# Neural-network predictions for real and hypothetical materials

* PrRuB4 (Pbam): ML-r2SCAN (remark: 4f moments left out) maximum magnetic moment on an individual atom 0.181 μ_B
* CuMgMoO₅ (C2/m, monoclinic): ML-r2SCAN+U maximum magnetic moment on an individual atom 0.70 μ_B
* BaFeSi (P4/nmm, tetragonal): ML-r2SCAN maximum magnetic moment on an individual atom 2.59 μ_B
* BaCaMn2O4 (P21/m): ML-r2SCAN+U maximum magnetic moment on an individual atom 4.0 μ_B